Compound, Space group, Theory, Result
orthorhombic Nb₃Be₂C₂, #71, ML-PBEsol, K0 235 GPa
trichromium silicide/aluminum arsenide (110), -, ML-r²SCAN, interface energy E_int 2.23 J m⁻²